Crystal  Space group  Method  Remark  Predicted band gap [eV]
In2LiAsSe2  P-4m2, #115  ML-HSE  -  1.37
Cd2Y3Ba10O20  P-3m1, #164  ML-HSE  -  0.04
C6H6N2O2S  P21/c, #14  ML-HSE  -  3.76
K2LiAlF6  Fm-3m  ML-HSE  -  10.14
BiYTe3  Pnma, #62  ML-HSE  -  1.40
BaRuPoSe6  P312  ML-HSE  -  0.49
TiNbNO3  Ibca  ML-HSE  -  2.40
KGeBi5S10  C2/m, #12  ML-DD-r2SCANH with spin-orbit coupling  -  1.47
GeVO4  I41/amd, #141  ML-G0W0 from HSE06 with spin-orbit coupling  -  2.86
Ba3(PO4)2  R-3m  ML-HSE  -  7.13
Li3IBrCl  I4mm, #107  ML-HSE  -  5.63
VLu7Eu7Li7Se22  C2/m, #12  ML-HSE  -  1.03
Pb8V8O23  Pm  ML-HSE  -  1.80
Nd6CsO2N5  I-42m, #121  ML-HSE  4f levels left out  1.46
AcNbO4  Pna21, #33  an ML model of an optimally tuned hybrid with spin-orbit coupling  -  5.44
Ac2CrSbO6  I4/m  ML-HSE  -  2.06